Properties predicted by machine learning for known or invented materials.

With ML-HSE06+SOC, we obtain for Si0.03125Ge0.96875/Hg0.125Zn0.125Mg0.75S0.6875Se0.3125 on GaAs(001) (remark: this method failed a lab check) a valence-band offset (Si₀.₀₃₁₂₅Ge₀.₉₆₈₇₅ minus Hg₀.₁₂₅Zn₀.₁₂₅Mg₀.₇₅S₀.₆₈₇₅Se₀.₃₁₂₅) of 2.2 eV.
Calculations on In0.1875Ga0.8125N/GaN on Al0.625Ga0.375N(10−10) with ML-HSE06+SOC (remark: this method failed a lab check) yield a valence-band offset (In₀.₁₈₇₅Ga₀.₈₁₂₅N minus GaN) of 0.3 eV.
With ML-HSE06+SOC, we obtain for Zn0.25Cd0.3125Mg0.4375S/In0.25Ga0.75As on Zn0.6875Cd0.3125S(001) (remark: this method failed a lab check) a valence-band offset (Zn₀.₂₅Cd₀.₃₁₂₅Mg₀.₄₃₇₅S minus In₀.₂₅Ga₀.₇₅As) of -2.0 eV.
Calculations on the interface of Ge₁₋ₓSnₓ (x = 0.03125) with Si, coherently strained to (001)-oriented Si₀.₇₅Ge₀.₂₅ with ML-HSE06+SOC (remark: this method failed a lab check) yield a valence-band offset (Ge₀.₉₆₈₇₅Sn₀.₀₃₁₂₅ minus Si) of 1.0 eV.